Surrogate-model predictions for known or invented materials.

Mg5VN5 [Pbcm] was studied in ML-r²SCAN, where its compression modulus equals 130 GPa.
Ag4MgCa3 [P4/mmm, no. 123] was studied in ML-r²SCAN, where its compression modulus equals 44.0 GPa.
Within ML-r²SCAN, LuTi12V2Si3Ru2 [C2/c] is found to have a compression modulus of 141 GPa.
VNbO4 [P-421m, no. 113] was studied in ML-r2SCAN+U, where its compression modulus equals 226 GPa.
Within ML-r2SCAN+D4, In8Al4Mg9C12S3 [Cmc21, no. 36] is found to have a compression modulus of 105 GPa.
Within ML-r2SCAN+rVV10, Mn2K3H2F5 [Immm, no. 71] is found to have a compression modulus of 52 GPa.
Within ML-r²SCAN, CsTi2Al3O9 [P-42m] is found to have a compression modulus of 67 GPa.
LaNaSe2 [Pmmn, no. 59] was studied in ML-r²SCAN, where its compression modulus equals 37.7 GPa.
In3Cr3K2 [Amm2, no. 38] was studied in ML-r²SCAN, where its compression modulus equals 26.7 GPa.
Within ML-r2SCAN+U, La2SrSO6 [P21/c, no. 14] is found to have a compression modulus of 106 GPa.
Cu6Mn6Th6Hf9Si4 [P4/mbm, no. 127] was studied in ML-r²SCAN, where its compression modulus equals 102 GPa.
Within ML-r²SCAN, TaUN2 [P63/mmc, no. 194] is found to have a compression modulus of 260 GPa.
La14Eu2YEr21Ni42 [P-3m1] was studied in ML-r2SCAN+rVV10, where its compression modulus equals 75 GPa.
Within ML-r²SCAN, K3Ti5S [P63/mcm, no. 193] is found to have a compression modulus of 28.2 GPa.
NaBiS2 [P63/m] was studied in ML-r2SCAN+rVV10, where its compression modulus equals 30.2 GPa.
Ba2CoWO6 [R3] was studied in ML-r2SCAN+U, where its compression modulus equals 121 GPa.
Within ML-r²SCAN, Cs2HfGe3O9 [P63/m] is found to have a compression modulus of 68 GPa.
PtSb3 [R-3m, no. 166] was studied in ML-r2SCAN+rVV10, where its compression modulus equals 86 GPa.
Within ML-r²SCAN, Sn2GaMg [Cmmm, no. 65] is found to have a compression modulus of 50.1 GPa.
Co3GaBaAs10 [P-42c, no. 112] was studied in ML-r2SCAN+rVV10, where its compression modulus equals 100 GPa.
Within ML-r²SCAN, Cu3RbO6 [C2/m, no. 12] is found to have a compression modulus of 44.1 GPa.
Within ML-r²SCAN, InZnNbTi [Pmmm, no. 47] is found to have a compression modulus of 128 GPa.
Within ML-r2SCAN+U, V2TiSr3O9 [C2, no. 5] is found to have a compression modulus of 180 GPa.
Within ML-r2SCAN+rVV10, Sr4CuTeP12 [Imm2] is found to have a compression modulus of 44.1 GPa.
Within ML-r²SCAN, BiCuNiS3 [P212121] is found to have a compression modulus of 58 GPa.
Within ML-r²SCAN, TaScN2 [P63/mmc, no. 194] is found to have a compression modulus of 292 GPa.
CuZn7Sc16Se8O24 [P21, no. 4] was studied in ML-r2SCAN+rVV10, where its compression modulus equals 128 GPa.
TiULiS4 [Imma, no. 74] was studied in ML-r2SCAN+rVV10, where its compression modulus equals 60 GPa.
Within ML-r²SCAN, Fe3Sc9Mg2Ge2 [I-42m, no. 121] is found to have a compression modulus of 68 GPa.
Cr2Zr3Ge3 [P-1, no. 2] was studied in ML-r²SCAN, where its compression modulus equals 118 GPa.
Within ML-r2SCAN+U, V2MnO7 [Pa-3, no. 205] is found to have a compression modulus of 60 GPa.
W5Ti12Hf8C25 [P3c1, no. 158] was studied in ML-r2SCAN+rVV10, where its compression modulus equals 282 GPa.